Note: every value here is a machine-learned estimate of the named method's result; none was calculated or measured. Some random noise has been added.

The table lists the estimated DFT-HSE06 capture energy (drop in energy on adding one neutral interstitial to the neutral cluster) for Ag at an interstitial site held at the Ga3V cluster in diamond cubic Si (Fd-3m) as 3.35 eV.
With the estimated DFT-HSE06 functional, the pair binding energy (neutral pair from neutral constituents, energy released on pairing) for the cobalt-titanium pair (Co_i–Ti_i) in CaF2 (Fm-3m) works out to about 0.7 eV.
Method: estimated DFT-r2SCAN; property: best-site segregation energy; structure: Te on the Si sublattice at an interface site in the Sb/Si(110) stack (remark: an idealized interface); value: -1.2 eV.
The estimated DFT-HSE06 pairing energy (neutral defects, positive means attraction) for a nearest-neighbor Cr_i–Mo_i pair in cubic CaF2 (Fm-3m, no. 225) is about 1.0 eV.
Result for substitutional Hf adjacent to substitutional Y in Ge, estimated DFT-HSE06 level, binding energy of the complex (positive if bound) for neutral defects: about 2.2 eV.
For the (Au$_{\mathrm{Si}}$ + O$_{\mathrm{C}}$) complex in zinc-blende SiC, estimated DFT-HSE06 gives the complex binding energy for neutral pair from neutral constituents (positive means attraction) as 3.6 eV.
The table lists the estimated DFT-r2SCAN relaxed film-substrate work of separation for CuAu(101)/B-terminated NbB2(0001) with an amount of C equivalent to 3/4 ML between film and substrate (remark: not checked against measurements) as 0.5 J/m2.
If estimated DFT-r2SCAN is used for the Sn(100)-on-AlF3(01-12) interface carrying Ti impurities at 3.1e14 cm⁻² (remark: not checked against measurements), the resulting work of separation (relaxed separated slabs minus the joined interface, per unit area, with the impurity on its preferred side) is about 0.53 J/m2.
For Mg on the Si sublattice at an interface site in the a-Si0.6Ca0.4O1.16N0.29/SiGe(100) stack (remark: an idealized interface; a learned potential made the glass), the estimated DFT-r2SCAN dopant segregation energy is about -1.95 eV.
If you need the binding energy (neutral pair from neutral constituents, > 0 is attractive) for an Al substitutional on Mg adjacent to a Sb substitutional on O in MgO (magnesium oxide), estimated DFT-HSE06 gives about 4.49 eV.
What does estimated DFT-HSE06 give for the pairing energy (positive means attraction) for neutral defects of a substitutional cobalt impurity next to interstitial iron (Co_Si–Fe_i) in diamond cubic Si? 1.93 eV.
For the pair binding energy (positive = bound) for neutral pair from neutral constituents for vanadium at an interstitial site paired with substitutional N on the O site in alpha-aluminum(III) oxide (#167), the estimated DFT-HSE06 value is 6.1 eV.
Based on estimated DFT-HSE06, the pair binding energy (neutral pair from neutral constituents, energy cost of separating the pair) for Au on Si's site next to Ru on Ge's site in zinc-blende SiGe (F-43m, an ordered alloy) is estimated at about 0.56 eV.
